## Fm-3m LaBi(100) on Fm-3m NaI(110)
ML-r2SCAN+rVV10 results
interface dipole: 0.5 eV

## R-3m NaN3(01-12) on P63/mmc WO2(0001)
ML-r2SCAN+rVV10 results
interface dipole: 0.1 eV

## R-3m SrZrN2(10-14) on Cmce FeSi2(201)
ML-r2SCAN+rVV10 results
interface dipole: -2.4 eV

## P63/mmc Sr(10-11) on R-3m KLaO2(10-14)
ML-r2SCAN+rVV10 results
interface dipole: 2.1 eV

## hexagonal BN(0001)/orthorhombic BaZnOS(110) stack
ML-r2SCAN+rVV10 results
interface dipole: -0.4 eV

## monoclinic ZrSe3(001)/orthorhombic Li3PO4(101) stack
ML-r2SCAN+rVV10 results
interface dipole: -0.2 eV

## tetragonal Sr4As2O(001)/cubic BN(110) stack
ML-r2SCAN+rVV10 results
interface dipole: -1.2 eV

## monoclinic As2S3(010)/orthorhombic LaInO3(110) stack
ML-r2SCAN+rVV10 results
interface dipole: 1.1 eV